Surrogate-model predictions

compound & case & method & pair binding energy at total charge +3 [eV] \\
\hline
polar orthorhombic HfO2 & I on the O sublattice in the first coordination shell of the Ca-on-Hf substitution & ML-estimated HSE06 & 1.96 \\